Compound, Space group, Case, Theory, Remark, Result
Sc0.6Al0.4O0.91N0.39/GaAs, -, -, "ML-r²SCAN with hybrid band edges, after melting in r²SCAN", this method failed a lab check, electron injection barrier 1.68 eV
B3CoW3, #63, (100) face, ML-r²SCAN, -, surface formation energy 3.72 J/m^2
In0.1875Al0.75Ga0.0625As/AlP0.9375Sb0.0625 on Al0.5625Ga0.4375P(001), -, -, ML-HSE06 with spin–orbit coupling, this method failed a lab check, barrier height for holes going from the first layer to the second layer 0.55 eV
ScP/GaAs(100), -, -, ML-r²SCAN, -, interface energy per unit area 0.68 J/m^2